Estimates for ideal, clean interfaces

When cubic ScSb(100) on cubic Mo3Al2C(100) is calculated with ML-predicted r²SCAN+rVV10, the work of separation is 2.41 J m⁻².
When orthorhombic NiSb2(110) on hexagonal Ti(10-11) is calculated with ML-predicted r²SCAN+rVV10, the work of separation is 3.52 J m⁻².
We ran ML-predicted r²SCAN+rVV10 on hexagonal Sr(10-11) on orthorhombic WP2(111) and found that its work of separation is 2.42 J m⁻².
We ran ML-predicted r²SCAN+rVV10 on hexagonal Re(0001) on cubic Ca3SnO(110) (remark: this method failed a lab check: work of separation) and found that its work of separation is 1.57 J m⁻².
When Fm-3m ZrO2(110) on Cmcm TlI(010) is calculated with ML-predicted r²SCAN+rVV10, the work of separation is 0.6 J m⁻².
We ran ML-predicted r²SCAN+rVV10 on cubic HoHg(110) on tetragonal K2PdCl4(201) (remark: this method failed a lab check: work of separation) and found that its work of separation is 1.6 J m⁻².
When orthorhombic YAlO3(100) on cubic BeSe(110) is calculated with ML-predicted r²SCAN+rVV10, the work of separation is 1.89 J m⁻².
When cubic Rh(110) on rhombohedral PdCoO2(01-12) is calculated with ML-predicted r²SCAN+rVV10, the work of separation is 2.66 J m⁻².